Machine-learning estimates.

With ML-DD-RSH-CAM, we obtain for Al_Zn in Mg2ZnO3 in Cmc2_1 (remark: further charges may be stable) a transition level above valence band (+1/0) of 6.15 eV.